# Machine-learning estimates (not first-principles results)

formula & space group & theory & polaron-renormalized hole effective mass [m0] \\
\hline
ZnCaCdSb2 & Cmc21 & ML-r2SCAN+rVV10 and r2SCAN & 0.246 \\
Ba$_{3}$SeS$_{2}$ & P$\bar{3}$m1 & ML-r2SCAN+rVV10 and r2SCAN & 1.71 \\